Estimated by a model fitted to DFT

tetragonal Ni3P (110)/rhombohedral KYS2 (10-14) stack
functional: estimated r2SCAN+rVV10
remark: this method failed a lab check: work of separation
separation work: 0.96 J m-2

CuZn (110)/Mg-terminated MgB2 (0001) interface
functional: estimated r2SCAN+rVV10
remark: this method has passed no lab check, and failed one on pairs that react
ideal work of separation (W_sep): 2.43 J m-2

monoclinic ZrTe3 (001)/tetragonal PdHg (110) stack
functional: estimated r2SCAN+rVV10
separation work: 0.9 J m-2

orthorhombic IrGe (011)/hexagonal Cr2AlC (0001) stack
functional: estimated r2SCAN+rVV10
separation work: 4.01 J m-2